These calculated values have been blurred a little, so none is exact

## diamond cubic Si (space group Fd-3m), Zn on Si's site next to interstitial Cr
approximate HSE06 results
(0/+) CTL above the VBM: 0.89 eV

## monoclinic HfO2 (space group P21/c), Lu on Hf's site next to Y on Hf's site
approximate HSE06 results
(2-/0) CTL above the VBM: 1.35 eV

## scandium oxide (Sc2O3) (space group Ia-3), diffusion of the F_O-V_O complex, bixbyite, q = +1
approximate HSE06 results
remark: At the highest saddle the closed shell isn't the lowest electronic state
ΔEm for 3D migration: 2.25 eV

## monoclinic zirconia (space group P21/c), defect pair of zirconium-site germanium and zirconium-site yttrium
approximate HSE06 results
remark: the host may rearrange around Ge_Zr–Y_Zr(+1)
(0/+) CTL above the VBM: 0 eV

## tin dioxide (SnO2) (space group P42/mnm), Pt_i migration, rutile, q = +2
approximate r2SCAN results
barrier to migration in the [0 0 1] direction: 1.28 eV

## disilicon dinitride oxide (Si2N2O) (space group Cmc21), defect pair of oxygen-site fluorine and a nitrogen vacancy
approximate HSE06 results
remark: F_O–v_N(0) can rearrange into a lower defect; F_O–v_N can rearrange into a lower defect
(0/2+) CTL above the VBM: 1.99 eV

## 2H-tungsten disulfide, defect pair of sulfur-site carbon and tungsten-site molybdenum
approximate HSE06 results
(-/0) CTL above the VBM: 0.46 eV

## 4H-silicon carbide, defect pair of silicon-site phosphorus and silicon-site phosphorus
approximate HSE06 results
(+/2+) CTL below the CBM: 0.19 eV

## beta-gallium oxide (space group C2/m), defect pair of gallium-site zirconium and a native oxygen interstitial
approximate HSE06 results
association energy (positive if bound) for Fermi level at the conduction band minimum: 1.94 eV

## SiGe (space group F-43m), Ga_i migration, ordered zinc-blende, q = +1
approximate HSE06 results
ΔEm for 3D migration: 1.68 eV

## MgO (space group Fm-3m), Sc on Mg's site next to Ti on Mg's site
approximate HSE06 results
association energy (positive if bound) for (Sc_Mg–Ti_Mg)^0 from Sc_Mg^0 + Ti_Mg^0: 0.73 eV

## hafnon (hafnium silicate), defect pair of antisite silicon on the hafnium sublattice and hafnium-site yttrium
approximate HSE06 results
association energy (positive if bound) for (Si_Hf–Y_Hf)^0 from Si_Hf^+ + Y_Hf^-: 1 eV